Surrogate-model predictions

Crystal	Method	Remark	Work of separation [J/m²]
Ti5Al2C3(0001) on a BaAg5(0001) substrate	surrogate r2SCAN+rVV10	-	3.08
TiC(100) on a cubic C(111) substrate	surrogate r2SCAN+rVV10	this method failed a lab check: work of separation	4.03
Bi(0001) on a P(010) substrate	surrogate r2SCAN+rVV10	this method failed a lab check: work of separation	0.34
FePt(101) on a TiW(100) [bcc (100)] substrate	surrogate r2SCAN+rVV10	-	4.36
MgWO4(110) on a CsCl(110) substrate	surrogate r2SCAN+rVV10	-	0.42
Yb(100) on a SrZrN2(10-14) substrate	surrogate r2SCAN+rVV10	this method failed a lab check: work of separation	1.05
Ba2HfS4(001) on a CaSO4(010) substrate	surrogate r2SCAN+rVV10	-	0.63
WC(10-10) on a Bi4Ge3O12(100) substrate	surrogate r2SCAN+rVV10	this method failed a lab check: work of separation	1.2
V3B4(001) on a CuSe2(101) substrate	surrogate r2SCAN+rVV10	-	3.92
Nb5Te4(100) on an InNbO4(110) substrate	surrogate r2SCAN+rVV10	this method failed a lab check: work of separation	0.88
Mn2Au(110) on a SrMg2Sb2(0001) substrate	surrogate r2SCAN+rVV10	this method failed a lab check: work of separation	1.31
Fm-3m ScB12(100) on I4/mmm WSi2(001)	surrogate r2SCAN+rVV10	-	3.42
LuPd(110) on a CdAs2O6(10-10) substrate	surrogate r2SCAN+rVV10	this method failed a lab check: work of separation	4.44
Nb(110) on a Th(110) substrate	surrogate r2SCAN+rVV10	-	2.86
P63/mmc ZrNi3(0001) on Fm-3m Ir(111)	surrogate r2SCAN+rVV10	-	5.59
Ag(100) on a Li2S(111) substrate	surrogate r2SCAN+rVV10	this method failed a lab check: work of separation	0.55
CuCrO2(1-102) on a CsCuO(110) substrate	surrogate r2SCAN+rVV10	-	0.53
Cmcm HfGe2(010) on Fd-3m LuRh2(111)	surrogate r2SCAN+rVV10	-	3.82
P63/mmc Er(10-10) on Fm-3m Pt(100)	surrogate r2SCAN+rVV10	-	5.62
Ta6S(10-1) on an IrO2(100) substrate	surrogate r2SCAN+rVV10	-	5.41
Pm-3m ThRh3(100) on R-3m Ba2NF(10-14)	surrogate r2SCAN+rVV10	this method failed a lab check: work of separation	2.34
YAg(110) on a Zr9S2(101) substrate	surrogate r2SCAN+rVV10	-	2.36
TiS3(001) on a Sr3SiO(100) substrate	surrogate r2SCAN+rVV10	-	1.35
Pd(111) on a KSmS2(10-14) substrate	surrogate r2SCAN+rVV10	this method failed a lab check: work of separation	1.5
YPd3(111) on a BaNbO3(111) substrate	surrogate r2SCAN+rVV10	-	3.52
Nb(110) on a tetragonal MoO2(100) substrate	surrogate r2SCAN+rVV10	-	3.31
hexagonal Co(10-10) on a MnIr(110) substrate	surrogate r2SCAN+rVV10	-	4.62
ThGe(100) on an IrO2(100) substrate	surrogate r2SCAN+rVV10	-	3.59
NbAs(101) on a Nb5B6(010) substrate	surrogate r2SCAN+rVV10	-	3.73
Pt3Ge(101) on a GaPO4(0001) substrate	surrogate r2SCAN+rVV10	this method failed a lab check: work of separation	1.64
Co2B(101) on a Li(100) substrate	surrogate r2SCAN+rVV10	-	2.64
Pt(111) on a SrCaGe(001) substrate	surrogate r2SCAN+rVV10	this method failed a lab check: work of separation	2.9